Neural-network predictions

- Be4Ge5Si4 in F-43m: ML-DFT-r2SCAN predicted band gap 0.34 eV
- HfVCa2 in No. 160: ML-DFT-r2SCAN predicted band gap 0.00 eV
- Cs2AgLuBr6 in No. 225: ML-r2SCAN+rVV10 predicted band gap 3.68 eV
- GaTaO4 in No. 141: ML-r2SCAN0 predicted band gap 6.72 eV
- InWN2 in No. 194: ML-DFT (LDA) predicted band gap 0.00 eV
- Y3Au7Ga4 in No. 12: ML-DFT-r2SCAN predicted band gap 0.00 eV
- Ge2B4Se8S4F3 in P4mm: ML-r2SCAN+rVV10 predicted band gap 0.75 eV
- SrNpO4 in No. 14: ML-r2SCAN+U predicted band gap 2.22 eV